Values estimated by a neural network for real and hypothetical materials (not simulated directly):

Crystal	Symmetry	Functional	Remark	Result
Pb3Nb deposited on ZrO2, interfacial oxygen 4.5 nm⁻²	-	ML-DFT (r2SCAN)	a learned potential made the glass	unrelaxed work of separation 2.25 J/m²
Fe2Ga4Ti3	#12	ML-DFT (r2SCAN)	-	plasma frequency 2.05 eV